All results below come from a machine-learned surrogate that estimates what the named method would give; none is a calculation or measurement. Some random noise has been added.

The ML-r2SCAN+rVV10 prediction for the relaxed film-substrate work of separation of an interface holding S at a dose of 1.1e15 cm^-2 between V(110) and Y$_{2}$O$_{3}$(110) (bixbyite structure) (remark: this method failed a lab check: a work of adhesion's change between two substrates) is 0.7 J m-2.
Our ML-r2SCAN meta-GGA estimate of the relaxed work of adhesion for In(101) in contact with ScPO$_{4}$(100) (zircon structure) across an interface containing C at an areal density of 4.4 nm^-2 (remark: not checked against measurements) is 0.3 J m-2.
[ML-r2SCAN+rVV10] The work of separation (relaxed, with the impurity staying on whichever surface gives the lower energy) for the Cr(110)/NbO(110) (niobium monoxide structure) junction incorporating 13.3 H atoms per square nanometre (remark: this method has passed no lab check, and failed one on pairs that react) is about 2.4 J m-2.
Result for Sn(100)/B-terminated ZrB$_{2}$(0001) (aluminium diboride structure) with C at 12.4 atoms per nm² between film and substrate (remark: this method has passed no lab check, and failed one on pairs that react), ML-r2SCAN+rVV10 level, interfacial work of separation (both surfaces relaxed, impurity retained by the one that binds it more strongly): about 1.02 J m-2.
We report the ML-r2SCAN+rVV10 relaxed adhesion energy (work per area to split the interface, minimized over which surface keeps the impurity) for the interface between Tl(0001) and TiC(001) (rock salt structure) containing N at 5.4 atoms per nm² (remark: this method has passed no lab check, and failed one on pairs that react) as about 1.0 J m-2.
Going by ML-r2SCAN meta-GGA, the work of separation after relaxation for CoAl(110) deposited over S impurities at 1.3e15 cm⁻² on B-terminated ScB$_{2}$(0001) (aluminium diboride structure) (remark: not checked against measurements) should be 1.1 J m-2.
Evaluating the relaxed interfacial work of separation for the TiN(001)-on-PtSi(011) (MnP structure) interface carrying O at a dose of 4.3e14 cm^-2 (remark: not checked against measurements) with ML-r2SCAN meta-GGA gives 1.19 J m-2.
